Learned estimates of DFT results for possibly hypothetical materials (not first-principles results):

Calculations on hexagonal Ga2Ti6V (space group P-62m) with ML-r2SCAN yield a shear modulus of 59 GPa. Calculations on an interstitial hydrogen atom in orthorhombic Ca5Cs2O14V3 (space group Ibca) (at the allowed chemical potentials that minimize its formation energy) with ML-r2SCAN with HSE06 band edges (remark: further charges may be stable) yield a formation energy with Fermi level in mid gap of 0.04 eV. Calculations on the (0001) rhombohedral NZn2 surface (space group R-3m) with ML-r2SCAN+rVV10 yield a work function of 4.73 eV. Calculations on orthorhombic C2N2OSi4 (space group Pnma) with ML-r2SCAN yield a predicted band gap of 3.52 eV. With ML-r2SCAN+rVV10, we obtain for monoclinic I7ScTe (space group P21/c) (temperature: 300 K) an isotopically pure lattice thermal conductivity of 0.34 W/(m K). Calculations on the (001) surface of Li5O7W6 (space group P4/mmm) with ML-r2SCAN+rVV10 yield a surface energy of 1.01 J/m2. With ML-r2SCAN+U+rVV10, we obtain for the (001) surface of Ba3Ni2O5 (space group P4/nmm) an ionization potential of 2.48 eV. With ML-HSE06, we obtain for rhombohedral CsO3PS (space group R-3m) a predicted band gap of 5.66 eV. Calculations on cadmium(0001) on top of Zr-terminated 211 MAX-type zirconium tin carbide (0001) with ML-r2SCAN+rVV10 (remark: this method failed a lab check) yield a work of separation of 2.85 J/m². With ML-HSE06, we obtain for monoclinic Ag2CuF8Ni (space group P2/m) a predicted band gap of 1.00 eV. With ML-r2SCAN, we obtain for MgZn2Ni6N6 (space group I4/mmm) a formation energy of 0.04 eV/atom. Calculations on rhombohedral BiO6SbSr2 (space group R3) with ML-r2SCAN yield a predicted band gap of 2.89 eV. Calculations on the NaTaxSb1−xO3 (x = 0.25)/bismuth scandate heterojunction, coherently strained to (001)-oriented K0.5Ag0.5Ta0.75Sb0.25O3 with an ML model of a dielectric-dependent hybrid+SOC (remark: this method failed a lab check) yield an electron barrier from the first layer into the second of 1.10 eV. With ML-r2SCAN with HSE06 band edges, we obtain for a germanium substitutional on tin in monoclinic ordered ZnSnSb0.5P1.5 (space group C2) (at the allowed chemical potentials that minimize its formation energy) (remark: further charges may be stable) a formation energy with Fermi level in mid gap of 0.07 eV. With ML-r2SCAN+U, we obtain for orthorhombic Al5Cr3O12 (space group Pmna) (remark: without LO-TO splitting) a highest zone-center phonon of 859 cm-1. With ML-HSE06+SOC, we obtain for the In0.5625Ga0.4375As0.8125P0.1875/aluminum antimonide heterojunction, coherently strained to (110)-oriented GaSb (remark: this method failed a lab check) a hole barrier from the first layer into the second of -0.14 eV.